Machine-learning estimates, not calculations

Within surrogate HSE, a nearest-neighbor Be_Ga–Mo_Ga pair in β-Ga2O3 (space group C2/m) (remark: shallow levels aren't counted) is found to have a transition level ε(+1/0) measured from the VBM of 2.48 eV. A nearest-neighbor Re_Zr–Sr_Zr pair in m-ZrO2 was studied in surrogate HSE, where its pairing energy (neutral defects, > 0 is attractive) equals 4.95 eV. In on Al's site next to Na on Al's site in theta-Al2O3 (space group C2/m) was studied in ML-predicted HSE (remark: shallow levels aren't counted), where its transition level ε(−1/−2) measured from the VBM equals 1.63 eV. A nearest-neighbor Cl_N–Ga_Al pair in aluminum nitride AlN was studied in ML-HSE, where its pairing energy (EF at midgap, > 0 is attractive) equals 0.13 eV. A nearest-neighbor Br_O–Zr_Hf pair in monoclinic HfO2 was studied in ML-predicted HSE (remark: shallow levels aren't counted), where its transition level ε(+3/+1) measured from the VBM equals 0.78 eV. As migration by the interstitial mechanism in ZnO (space group P63mc) (wurtzite, charge +1) was studied in estimated HSE, where its migration barrier equals 0.92 eV. Nb on Ga's site next to a vacancy of Ga in wurtzite GaN (space group P63mc) was studied in ML-HSE (remark: shallow levels aren't counted), where its transition level ε(−1/−2) measured down from the CBM equals 0.08 eV. F on C's site next to Se on C's site in 4H-SiC (space group P63mc) was studied in estimated HSE, where its pairing energy ((F_C-Se_C)^{+1} formed from F_C^{+1} + Se_C^{0}, > 0 is attractive) equals 1.48 eV.